Machine-learning estimates, not calculations

With ML-HSE06, we obtain for As on Se's site next to Be on W's site in 2H-WSe2 (P63/mmc) (remark: shallow levels aren't counted) a transition level above valence band (-2/-3) of 1.25 eV.
With ML-HSE06, we obtain for the niobium-hydrogen pair (Nb_Al–H_i) in alpha-alumina (remark: shallow levels aren't counted) a transition level above valence band (+3/+2) of 3.37 eV.
Calculations on the antimony-silicon pair (Sb_Si–Si_N) in beta-silicon nitride with ML-HSE06 (remark: shallow levels aren't counted) yield a transition level above valence band (+2/0) of 1.93 eV.
Calculations on the hafnium-indium pair (Hf_Y–In_Y) in cubic yttrium oxide (No. 206) with ML-HSE06 (remark: shallow levels aren't counted) yield a transition level above valence band (-1/-2) of 5.52 eV.